1. orthorhombic Tl2InGaF7 (Cmcm): ML-r²SCAN estimated Eg 3.11 eV
2. triclinic B26Rb16N6 (P-1): ML-r2SCAN+rVV10 electron effective mass m* 1.39 m0